Machine-learning estimates, not calculations

{"formula": "4H-SiC", "sg": "P63mc", "case": "K on Si's site next to a vacancy of Si", "xc": "surrogate HSE06", "binding energy ((K_Si–V_Si)^2- from K_Si^- + V_Si^-, isolated defects minus complex) [eV]": 2.14}
{"formula": "monoclinic hafnium(IV) oxide", "case": "Si replacing O neighboring the Na interstitial (Si_O–Na_i)", "xc": "estimated HSE06", "binding energy ((Si_O–Na_i)^7+ from Si_O^6+ + Na_i^+, isolated defects minus complex) [eV]": -1.02}